Machine-learning estimates, not calculations

Compound	Theory	Remark	Result
tetragonal BaTiO3(100)/PrOCl(001) interface	surrogate r²SCAN+rVV10	-	ideal work of separation (W_sep) 0.72 J/m^2
P-3m1 Ni2In3(10-10) on P63/m Nb3Se4(11-20)	surrogate r²SCAN+rVV10	-	ideal work of separation (W_sep) 1.23 J/m^2
Sn(100)/Na2O(111)	surrogate r²SCAN+rVV10	this method failed a lab check: a work of adhesion's change between two substrates	separation work 0.43 J/m^2
PtCoO2(01-12)/Tm(0001) interface	surrogate r²SCAN+rVV10	-	ideal work of separation (W_sep) 4.72 J/m^2
Mg(10-10)/TiRe(100) interface	surrogate r²SCAN+rVV10	-	ideal work of separation (W_sep) 3.48 J/m^2
AgMg(110) on PtSi(011) (MnP structure)	surrogate r²SCAN+rVV10	this method has passed no lab check, and failed one on pairs that react	separation work 2.24 J/m^2
Cr(110)/MoB(112)	surrogate r²SCAN+rVV10	this method has passed no lab check, and failed one on pairs that react	separation work 4.36 J/m^2
Ag(001)/C-terminated Ti3AlC(111)	surrogate r²SCAN+rVV10	this method has passed no lab check, and failed one on pairs that react	separation work 2.39 J/m^2
PdSb2(111)/WB2(0001) interface	surrogate r²SCAN+rVV10	-	ideal work of separation (W_sep) 3.15 J/m^2
hexagonal La(0001)/Cr5B3(112) interface	surrogate r²SCAN+rVV10	-	ideal work of separation (W_sep) 3.47 J/m^2
P63/mcm Sc5Si3(0001) on R-3m As(0001)	surrogate r²SCAN+rVV10	-	ideal work of separation (W_sep) 2.17 J/m^2
V2GaC(10-10)/In(101) interface	surrogate r²SCAN+rVV10	-	ideal work of separation (W_sep) 1.48 J/m^2
Pt(100)/NiPS3(001) interface	surrogate r²SCAN+rVV10	this method failed a lab check: work of separation	ideal work of separation (W_sep) 1.21 J/m^2
ThN(100)/Pb(111) interface	surrogate r²SCAN+rVV10	-	ideal work of separation (W_sep) 1.37 J/m^2
Im-3m Ir3Ge7(110) on Fm-3m GeTe(110)	surrogate r²SCAN+rVV10	this method failed a lab check: work of separation	ideal work of separation (W_sep) 1.42 J/m^2
Zr5Ge3(10-10)/YP(100) interface	surrogate r²SCAN+rVV10	-	ideal work of separation (W_sep) 2.24 J/m^2